Estimates from a network trained on simulations for known or invented materials.

With ML-hybrid DFT (HSE06), we obtain for a Mg_{Ga} center in tetragonal BaSr2GaO4F (space group I4/mcm) (remark: further charges may be stable) a (0/−) CTL above the VBM of 0.92 eV.
Calculations on orthorhombic YAgOS (space group Cmm2) (at a temperature of 300 K) with ML-DFT (r2SCAN) yield an isotope-pure lattice thermal conductivity (LTC) of 1.86 W m⁻¹ K⁻¹.
With ML-r²SCAN+rVV10, we obtain for a-Al24Sb17Se59 (remark: a learned potential made the glass) a Young's modulus (Y) of 27.9 GPa.
With ML-r²SCAN+rVV10 with HSE06 band edges, we obtain for Pm-3m TiIr3(110) on P-3m1 CaMg2As2(0001) (remark: this method failed a lab check) an Ec − EF at the interface of 0.78 eV.
Calculations on Ti2Mn (space group I4/mmm) with ML-DFT (r2SCAN) yield a modulus of rigidity of 57 GPa.
With ML-DFT (r2SCAN), we obtain for monoclinic Zr3HfN (space group P21/m) a formation enthalpy of -0.79 eV/atom.
Calculations on trigonal SrGaIrO6 (space group P-31c) with ML-hybrid DFT (HSE06) yield an estimated band gap of 0.69 eV.
Calculations on the β-Ga2O3(100)–TiSb2 interface with ML-DFT (r2SCAN) yield an areal energy density of the interface of -1.31 J/m2.
Calculations on monoclinic Zn4In5Ga5Pd10 (space group Pm) with ML-DFT (r2SCAN) yield a modulus of rigidity of 37.1 GPa.
With ML-r²SCAN+rVV10, we obtain for rhombohedral Cs2Rb2Zr5O12 (space group R-3m) a valence-band hole effective mass of 3.4 mₑ.
Calculations on tetragonal SrNiAlFe2 (space group I-4m2) with ML-DFT (r2SCAN) yield a bulk modulus B0 of 69 GPa.
With ML-hybrid DFT (HSE06), we obtain for monoclinic BiAs2IO8 (space group C2/m) an estimated band gap of 3.25 eV.